These calculated values have been blurred a little, so none is exact.

Our approximate HSE estimate of the binding energy (positive if they attract) (between neutral defects) for As on Ga's site next to As on Ga's site in zinc-blende GaAs (F-43m) (remark: the host may rearrange around As_Ga–As_Ga(0)) is about 0.98 eV.
At the approximate HSE level, the binding energy (positive if they attract) (between neutral defects) for an oxygen vacancy complexed with silicon-site zirconium in low quartz (silicon dioxide) is -0.42 eV.
What does approximate HSE give for the binding energy (positive if they attract) (between neutral defects) of F on O's site next to F on O's site in cubic Sc2O3 (Ia-3)? 0.48 eV.
The approximate HSE value of the binding energy (positive if they attract) (between neutral defects) for gallium-site scandium complexed with gallium-site manganese in gallium(III) nitride is -0.16 eV.
